Estimated by a model fitted to DFT

surrogate HSE gives N_Ge–K_i in zinc-blende GeSi (an ordered alloy) an association energy for EF at the VBM (isolated defects minus complex) of -0.02 eV.
ML-estimated HSE gives S_O–Y_Ti in tetragonal O3SrTi (I4/mcm, No. 140) an association energy for S_O (q = +6) + Y_Ti (q = -1) + h⁺ ⇌ (S_O–Y_Ti) (q = +6) (isolated defects minus complex) of 0.52 eV.
estimated HSE predicts that Cu on In's site next to interstitial K in bixbyite In2O3 (Ia-3) has an association energy for neutral pair from neutral constituents (isolated defects minus complex) of 2.16 eV.
ML-predicted HSE gives Ag_Si–Y_Si in low quartz (O2Si) an association energy for neutral pair from neutral constituents (isolated defects minus complex) of 1.85 eV.
estimated HSE predicts that As_N–H_i in AlN has an association energy for neutral pair from neutral constituents (isolated defects minus complex) of 0.44 eV.
ML-predicted HSE gives Cl_Ge–Sb_Ge in Ge an association energy for neutral pair from neutral constituents (isolated defects minus complex) of 1.17 eV.
ML-predicted HSE gives La_Hf–Zn_Zr in monoclinic HfO4Zr (Pc, No. 7) (an ordered alloy) an association energy for La_Hf (q = 0) + Zn_Zr (q = 0) ⇌ (La_Hf–Zn_Zr) (q = 0) (isolated defects minus complex) of 1.2 eV.
ML-estimated HSE gives Ta_Cu–Y_Cu in cuprite (Cu2O) an association energy for Ta_Cu (q = +2) + Y_Cu (q = +2) ⇌ (Ta_Cu–Y_Cu) (q = +4) (isolated defects minus complex) of -1.73 eV.
ML-HSE gives Ta_Ga–H_i in GaN an association energy for EF at midgap (isolated defects minus complex) of -0.74 eV.
ML-estimated HSE predicts that Mo_Hf–W_Hf in ferroelectric orthorhombic HfO2 has an association energy for Mo_Hf (q = -1) + W_Hf (q = 0) ⇌ (Mo_Hf–W_Hf) (q = -1) (isolated defects minus complex) of 0.24 eV.
ML-estimated HSE predicts that Fe on Si's site next to Ge on Si's site in beta-Si3N4 (P63/m) has an association energy for Fe_Si (q = +1) + Ge_Si (q = 0) ⇌ (Fe_Si–Ge_Si) (q = +1) (isolated defects minus complex) of 0 eV.
surrogate HSE predicts that Ga_O–Se_O in monoclinic Ga2O3 has an association energy for neutral pair from neutral constituents (isolated defects minus complex) of 0.75 eV.